Zn2In3GaNi20Sn6 (P4/mmm)
functional: ML-r2SCAN
interband imaginary permittivity ε″ at 1 eV: 45.7